compound & symmetry & theory & formation energy [eV per atom] \\
\hline
trigonal Al4Ba4Ga5Ge5 & P3m1, No. 156 & ML-r²SCAN & -0.44 \\